Neural-network predictions for known or invented materials (not simulated directly):

| Formula | Symmetry | Case | Theory | Remark | Result |
|---|---|---|---|---|---|
| Fm-3m Rh(111) on Fm-3m RbH(100) | - | - | ML-r2SCAN+rVV10 with HSE06 band edges | this method failed a lab check | n-type SBH 0.44 eV |
| Nb2V3In2Sb7Pb5S5 | P1 | - | ML-r²SCAN | - | formation energy from the elements -0.43 eV atom⁻¹ |
| (001)-oriented ordered YGe0.25Si0.75 surface | Pmm2 | - | ML-r²SCAN | - | work function Φ 2.47 eV |
| (131)-oriented Ge5Te6 surface | C2/m | - | ML-r²SCAN | - | work function Φ 4.86 eV |
| BaSc6VGa3N12 | P21/c | - | ML-r²SCAN | - | electron band mass 3.0 m₀ |
| junction between AlPSb (25% Sb) and SiGe (81.25% Ge), (110) orientation, at the in-plane lattice constant of Ge | - | - | ML-HSE06 + SOC | this method failed a lab check | conduction band step from AlP0.75Sb0.25 to Si0.1875Ge0.8125 0.20 eV |
| interface between amorphous PTaO5 and InP | - | - | ML-r2SCAN with hybrid band edges | a learned potential made the glass; this method failed a lab check | conduction band step from InP to PTaO5 2.35 eV |
| AgGd5Te8 | P-42m | - | an ML model of an optimally tuned hybrid with spin-orbit coupling | - | estimated band gap 1.26 eV |
| Sc2SiO5 | C2/c | (22-1) surface | ML-r²SCAN | - | surface formation energy 1.23 J/m² |
| MgMn2(PO4)2 | P-1 | - | ML-r2SCAN+U, with HSE06's ε∞ | - | εs 7.5 |
| Bi3Ir on amorphous ZrO2 | - | - | ML-r²SCAN | a learned potential made the glass | unrelaxed work of adhesion 0.13 J/m² |
| monolayer Bi2Te3 on Nb(100) | - | - | ML-r2SCAN+rVV10 with HSE06 band edges | this method failed a lab check | n-type SBH -0.55 eV |
| In4LaN5 | C2221 | neutral nitrogen monovacancy (V_{N}), N-rich regime | ML-r²SCAN | - | defect formation enthalpy ΔHf 0.11 eV |
| two-layer TlS | - | - | ML-r2SCAN+rVV10 | this method failed a lab check | interfacial work of separation 0.359 J/m² |
| H4Si3O4 | P21 | - | ML-r2SCAN+rVV10 | without LO-TO splitting | highest phonon wavenumber at q = 0 (without LO–TO splitting) 2353 cm-1 |
| junction between AlAsSb (43.75% Sb) and InAlAs (18.75% In), (001) orientation, at the in-plane lattice constant of InP | - | - | ML-HSE06 + SOC | this method failed a lab check | conduction band step from AlAs0.5625Sb0.4375 to In0.1875Al0.8125As -0.10 eV |
| a-(TeO2)0.742(Ta2O5)0.138(La2O3)0.119 | - | - | ML-r2SCAN+rVV10 | a learned potential made the glass | per-atom formation energy -2.07 eV atom⁻¹ |
| a-Si0.52Ta0.37Y0.11O1.178N0.634 | - | - | ML-r²SCAN | a learned potential made the glass | estimated band gap including tail states 2.61 eV |
| (110)-oriented Co2Si surface | Fm-3m | - | ML-r²SCAN | - | work function Φ 4.79 eV |
| junction between ZnTe and HgCdSe (25% Hg), (001) orientation, at the in-plane lattice constant of CdS0.3125Te0.6875 | - | - | ML-HSE06 + SOC | this method failed a lab check | conduction band step from ZnTe to Hg0.25Cd0.75Se -1.48 eV |
| (10-10)-oriented WC surface | P-6m2 | - | ML-RPBE | - | RPBE-calculated oxygen adsorption energy ΔE_O* -1.31 eV |
| Al | Fm-3m | Sr at infinite dilution | ML-r²SCAN | - | enthalpy of dissolution of the solute from its elemental form 1.71 eV |
| (310)-oriented Tb2S2Te surface | C2/c | - | ML-r²SCAN | - | surface formation energy 0.52 J/m² |
| Nb(100) on top of NbP(101) | - | - | ML-r2SCAN+rVV10 | this method failed a lab check | separation work 4.40 J/m² |